Predictions of a model fitted to DFT for materials that may not exist (not first-principles results)

ML-r²SCAN+rVV10 with HSE06 band edges gives a monoclinic SrNb2O6(011)/tetragonal Zr3GeO8(101) stack a valence offset (film less substrate) of -0.02 eV.

ML-r²SCAN+rVV10 with HSE06 band edges gives P63mc ZnS(10-10) [4H polytype] on P63/m Ba4Ta2O9(0001) a valence offset (film less substrate) of -0.34 eV.

ML-r²SCAN+rVV10 with HSE06 band edges gives a rhombohedral InSe(0001)/rhombohedral La4Ti3O12(01-12) stack a valence offset (film less substrate) of 0.15 eV.

ML-r²SCAN+rVV10 with HSE06 band edges gives an orthorhombic Y3TaO7(010)/antifluorite Na2Te(111) stack a valence offset (film less substrate) of -1.75 eV.

ML-r²SCAN+rVV10 with HSE06 band edges predicts that Fd-3m MgAl2O4(110) on Fd-3m CoCr2O4(100) has a valence offset (film less substrate) of -1.71 eV.

ML-r²SCAN+rVV10 with HSE06 band edges gives F-43m GaAs(100) on R-3m B6P(0001), fit 2 a valence offset (film less substrate) of 1.40 eV.

ML-r²SCAN+rVV10 with HSE06 band edges predicts that an α-SrTa2O6(001)/zinc-blende BN(110) stack has a valence offset (film less substrate) of -1.83 eV.

ML-r²SCAN+rVV10 with HSE06 band edges predicts that an orthorhombic CaTiO3(001)/tetragonal SnO2(110) stack has a valence offset (film less substrate) of -0.18 eV.

ML-r²SCAN+rVV10 with HSE06 band edges gives an orthorhombic CaTiO3(100)/cubic RbF(100) stack a valence offset (film less substrate) of 2.43 eV.

ML-r²SCAN+rVV10 with HSE06 band edges predicts that a rhombohedral FeBO3(0001)/cubic HfO2(111) stack has a valence offset (film less substrate) of -0.86 eV.

ML-r²SCAN+rVV10 with HSE06 band edges predicts that P41212 MgAs4(100) on Pnma InSbS3(001) has a valence offset (film less substrate) of 1.38 eV.

ML-r²SCAN+rVV10 with HSE06 band edges predicts that a tetragonal TeO2(100)/cubic CdS(100) stack has a valence offset (film less substrate) of -0.76 eV.

ML-r²SCAN+rVV10 with HSE06 band edges predicts that Fm-3m SrTe(100) on I-42d ZnCN2(110) has a valence offset (film less substrate) of 1.96 eV.

ML-r²SCAN+rVV10 with HSE06 band edges predicts that a defect chalcopyrite ZnIn2Se4(100)/cubic GaAs(100) stack has a valence offset (film less substrate) of -0.70 eV.

ML-r²SCAN+rVV10 with HSE06 band edges gives an orthorhombic Sr2Sn(001)/cubic Si(111) stack a valence offset (film less substrate) of 0.46 eV.

ML-r²SCAN+rVV10 with HSE06 band edges predicts that Pcca BiGaO3(001) on Cmc21 Bi2SiO5(110), fit 2 has a valence offset (film less substrate) of 0.23 eV.

ML-r²SCAN+rVV10 with HSE06 band edges gives a cubic KCl(100)/tetragonal Cu2ZnSiTe4(001) stack a valence offset (film less substrate) of -3.53 eV.

ML-r²SCAN+rVV10 with HSE06 band edges gives C2/c Y2SiO5(20-1) on Fm-3m Cs2SnCl6(111) a valence offset (film less substrate) of 1.26 eV.

ML-r²SCAN+rVV10 with HSE06 band edges gives a cubic ScPdSb(110)/cubic PbSe(111) stack a valence offset (film less substrate) of 0.92 eV.

ML-r²SCAN+rVV10 with HSE06 band edges gives a B1 NaH(100)/trigonal CaMg2Bi2(10-11) stack a valence offset (film less substrate) of -3.22 eV.

ML-r²SCAN+rVV10 with HSE06 band edges predicts that an orthorhombic GeAsSe(001)/tetragonal BaO2(001) stack has a valence offset (film less substrate) of -0.24 eV.

ML-r²SCAN+rVV10 with HSE06 band edges gives an orthorhombic Ba3P4(010)/orthorhombic Cu3AsS4(110) stack a valence offset (film less substrate) of 0.26 eV.

ML-r²SCAN+rVV10 with HSE06 band edges gives R-3m SrCN2(01-12) on Fm-3m K2O(111), fit 2 a valence offset (film less substrate) of -1.45 eV.

ML-r²SCAN+rVV10 with HSE06 band edges gives I41/amd HfSiO4(101) on P-3m1 Ag2BaS2(0001) a valence offset (film less substrate) of -1.75 eV.